Estimated by a model fitted to DFT

ML-estimated r²SCAN+rVV10 gives P-421c Pd4Se(110) on Pnma ZrGe(110) an interfacial work of separation of 3.48 J/m².

ML-estimated r²SCAN+rVV10 gives a film of orthorhombic Cu2GeTe3(101) on trigonal HfSe2(0001) (remark: this method failed a lab check: work of separation) an interfacial work of separation of 0.34 J/m².

ML-estimated r²SCAN+rVV10 predicts that Pm-3m LuPd(110) on Pca21 HfO2(100) (remark: this method failed a lab check: work of separation) has an interfacial work of separation of 1.84 J/m².

ML-estimated r²SCAN+rVV10 predicts that CuZn(110) on MgF2(101) (rutile structure) (remark: this method failed a lab check: a work of adhesion's change between two substrates) has an interfacial work of separation of 0.41 J/m².

ML-estimated r²SCAN+rVV10 predicts that Fddd TiSi2(111) on P-3m1 MgAl2C2(0001) (remark: this method failed a lab check: work of separation) has an interfacial work of separation of 1.42 J/m².

ML-estimated r²SCAN+rVV10 gives a film of trigonal CaO2H2(0001) on monoclinic Y2Si2O7(010) an interfacial work of separation of 1.13 J/m².

ML-estimated r²SCAN+rVV10 gives a film of orthorhombic BaGeO3(001) on orthorhombic MgB4(001) an interfacial work of separation of 1.4 J/m².

ML-estimated r²SCAN+rVV10 predicts that a film of orthorhombic TiGe2(111) on hexagonal Co(0001) has an interfacial work of separation of 2.92 J/m².

ML-estimated r²SCAN+rVV10 gives a film of hexagonal LaZn5(10-10) on tetragonal Mo2N(100) an interfacial work of separation of 2.65 J/m².

ML-estimated r²SCAN+rVV10 gives a film of cubic YH2(111) on hexagonal Nb2GaC(0001) an interfacial work of separation of 2.56 J/m².

ML-estimated r²SCAN+rVV10 gives a film of rhombohedral GeSb2Te4(0001) on orthorhombic Y3TaO7(110) an interfacial work of separation of 0.37 J/m².

ML-estimated r²SCAN+rVV10 gives a film of hexagonal MoP(10-11) on SiO2(101) [P41212] (remark: this method failed a lab check: work of separation) an interfacial work of separation of 2.39 J/m².

ML-estimated r²SCAN+rVV10 gives a film of cubic YH2(111) on trigonal BaMg2As2(0001) (remark: this method failed a lab check: work of separation) an interfacial work of separation of 0.8 J/m².

ML-estimated r²SCAN+rVV10 predicts that a film of TaN(11-20) [P-6m2] on orthorhombic YCuS2(001) (remark: this method failed a lab check: work of separation) has an interfacial work of separation of 1.38 J/m².

ML-estimated r²SCAN+rVV10 gives a film of cubic CdSe(110) on cubic BeS(110) an interfacial work of separation of 0.25 J/m².

ML-estimated r²SCAN+rVV10 predicts that Fm-3m CoSi2(110) on P-4m2 InGaSb2(112) [zincblende (110)] (remark: this method failed a lab check: work of separation) has an interfacial work of separation of 1.55 J/m².

ML-estimated r²SCAN+rVV10 predicts that a film of cubic LaZn(110) on tetragonal HgCdTe2(100) [zincblende (110)] (remark: this method failed a lab check: work of separation) has an interfacial work of separation of 1.71 J/m².

ML-estimated r²SCAN+rVV10 predicts that a film of cubic NbIr3(100) on cubic TaC(100) has an interfacial work of separation of 3.83 J/m².

ML-estimated r²SCAN+rVV10 predicts that Pm-3m SrMg(100) on P4/nmm ThOS(001) (remark: this method failed a lab check: work of separation) has an interfacial work of separation of 1.02 J/m².

ML-estimated r²SCAN+rVV10 predicts that a film of monoclinic Ni3Sn4(100) on tetragonal BiOF(001) (remark: this method failed a lab check: work of separation) has an interfacial work of separation of 0.78 J/m².

ML-estimated r²SCAN+rVV10 predicts that a film of cubic KF(100) on monoclinic HfS3(001) has an interfacial work of separation of 0.24 J/m².

ML-estimated r²SCAN+rVV10 predicts that a film of rhombohedral GeTe(11-20) on trigonal SrMg2N2(10-11) has an interfacial work of separation of 0.6 J/m².

ML-estimated r²SCAN+rVV10 predicts that a film of orthorhombic IrSi(011) on orthorhombic BaPdS2(010) (remark: this method failed a lab check: work of separation) has an interfacial work of separation of 1.65 J/m².

ML-estimated r²SCAN+rVV10 gives C54-structured TiSi2(001) with a La(001) overlayer (remark: this method has passed no lab check, and failed one on pairs that react) an interfacial work of separation of 2.33 J/m².

ML-estimated r²SCAN+rVV10 predicts that a film of tetragonal SrGa4(112) on orthorhombic RuSb2(010) (remark: this method failed a lab check: work of separation) has an interfacial work of separation of 1.51 J/m².

ML-estimated r²SCAN+rVV10 predicts that Fddd TiGe2(111) on Cmcm CaTi2O4(010) has an interfacial work of separation of 1.63 J/m².

ML-estimated r²SCAN+rVV10 gives a film of cubic Rh2P(111) on tetragonal Hf2Ge(112) an interfacial work of separation of 3.87 J/m².

ML-estimated r²SCAN+rVV10 gives a film of orthorhombic PtSi(100) on monoclinic CuAl(001) an interfacial work of separation of 2.95 J/m².

ML-estimated r²SCAN+rVV10 gives P21/c Pb2O3(10-2) on P42/mnm ZnF2(101) an interfacial work of separation of 0.66 J/m².

ML-estimated r²SCAN+rVV10 predicts that Fm-3m NiSi2(110) on I4/mcm CoSn2(100) has an interfacial work of separation of 1.29 J/m².

ML-estimated r²SCAN+rVV10 gives a film of orthorhombic Cu2GeTe3(010) on tetragonal MgH2(100) (remark: this method failed a lab check: work of separation) an interfacial work of separation of 0.62 J/m².

ML-estimated r²SCAN+rVV10 predicts that a film of cubic Co2MnAl(100) on cubic MgO(100) (remark: this method failed a lab check: work of separation) has an interfacial work of separation of 1.88 J/m².